Estimates for ideal, clean interfaces

* cubic Nb(100) on top of orthorhombic Pd3B(001): ML-r²SCAN+rVV10 work of separation 4.07 J/m²
* P63/mmc LaSeF(10-10) on P-3m1 Pr2O2Se(01-11): ML-r²SCAN+rVV10 work of separation 0.77 J/m²
* tetragonal NbGa3(001) on top of cubic C(100): ML-r²SCAN+rVV10 (remark: this method failed a lab check: work of separation) work of separation 4.91 J/m²
* tetragonal PdS(101) on top of cubic ScPtSb(110): ML-r²SCAN+rVV10 work of separation 2.28 J/m²
* orthorhombic Cu3Al(100) on top of HfO2(011) (Pbca): ML-r²SCAN+rVV10 (remark: this method failed a lab check: work of separation) work of separation 1.36 J/m²
* cubic PdCu3(100) on top of cubic MgSc2S4(100): ML-r²SCAN+rVV10 (remark: this method failed a lab check: work of separation) work of separation 1.54 J/m²
* cubic Pd3Sn(111) on top of hexagonal BeO(0001)B: ML-r²SCAN+rVV10 (remark: this method failed a lab check: work of separation) work of separation 1.33 J/m²
* cubic NiAl(110) on top of rhombohedral CuGaO2(11-20): ML-r²SCAN+rVV10 (remark: this method failed a lab check: work of separation) work of separation 1.88 J/m²
* hexagonal Ru(10-11) on top of monoclinic Pt3Si(110): ML-r²SCAN+rVV10 work of separation 4.55 J/m²
* trigonal PtSe2(0001) on top of cubic HoS(100): ML-r²SCAN+rVV10 work of separation 1.15 J/m²
* orthorhombic YGe(001) on top of hexagonal Ti2GaN(0001): ML-r²SCAN+rVV10 work of separation 2.92 J/m²
* cubic SiGe(110) on top of orthorhombic BaB2Se6(001): ML-r²SCAN+rVV10 work of separation 0.72 J/m²
* tetragonal PdHg(111) on top of cubic ScPt3(100): ML-r²SCAN+rVV10 work of separation 3.11 J/m²
* orthorhombic PdSi(101) on top of orthorhombic LaRh(001): ML-r²SCAN+rVV10 work of separation 2.55 J/m²
* cubic Nb(100) on top of tetragonal ZnSb2O6(100): ML-r²SCAN+rVV10 (remark: this method failed a lab check: work of separation) work of separation 3.95 J/m²
* tetragonal TaNi2(110) on top of hexagonal Hf3Al3C5(0001): ML-r²SCAN+rVV10 work of separation 3.73 J/m²
* cubic Na(111) on top of rhombohedral Ti5Al2C3(0001): ML-r²SCAN+rVV10 work of separation 1.21 J/m²
* cubic YbHg(111) on top of tetragonal MoB(001): ML-r²SCAN+rVV10 work of separation 2.36 J/m²
* R-3m CaCN2(01-12) on P2/c GdTaO4(001): ML-r²SCAN+rVV10 work of separation 1.15 J/m²
* P-6m2 TaN(10-10) on P21/c MoO2(010): ML-r²SCAN+rVV10 work of separation 1.24 J/m²
* P63mc CdBr2(0001) [4H polytype] on P4/nmm Ba2OTe(001): ML-r²SCAN+rVV10 work of separation 0.28 J/m²
* cubic Ni3Si(111) on top of cubic Pt(110): ML-r²SCAN+rVV10 work of separation 4.1 J/m²
* orthorhombic Nb2B3(010) on top of hexagonal Dy(10-11): ML-r²SCAN+rVV10 work of separation 3.2 J/m²
* cubic Al(110) on top of hexagonal Nb2AlC(0001): ML-r²SCAN+rVV10 work of separation 3.85 J/m²
* Im-3m Nb(110) on I4/mmm TiH2(112): ML-r²SCAN+rVV10 work of separation 2.91 J/m²
* film of K(110) on NaTaO3(010) (orthorhombic perovskite type): ML-r²SCAN+rVV10 (remark: this method failed a lab check: a work of adhesion's change between two substrates) work of separation 0.7 J/m²
* cubic LaSn3(110) on top of orthorhombic CaAg(010): ML-r²SCAN+rVV10 work of separation 1.73 J/m²
* P63/mmc NbSe2(0001) on R-3 Te4O9(0001): ML-r²SCAN+rVV10 (remark: this method failed a lab check: work of separation) work of separation 0.29 J/m²
* Ibam Ti6Ge5(010) on P4/mmm TaRu(101): ML-r²SCAN+rVV10 work of separation 3.65 J/m²
* cubic PbTe(100) on top of orthorhombic BiGaO3(100): ML-r²SCAN+rVV10 work of separation 0.51 J/m²
* P41212 SiO2(101) on F-43m BN(111)B: ML-r²SCAN+rVV10 work of separation 2.85 J/m²
* orthorhombic ZrSi2(021) on top of cubic Xe(100): ML-r²SCAN+rVV10 (remark: this method failed a lab check: work of separation) work of separation 0.18 J/m²